Predictions of a model fitted to DFT for possibly hypothetical materials (not first-principles results):

[ML-DFT (r2SCAN)] Sc2Co3Rh [P6_3/mmc, hexagonal], neutral Rh vacancy (V_Rh), at the Rh-rich extreme: formation energy = 2.60 eV
[ML-DFT (r2SCAN)] BaSr2ZnSe2O8 [P-3m1, trigonal], neutral Sr vacancy (V_Sr), at the Sr-rich extreme: formation energy = 8.49 eV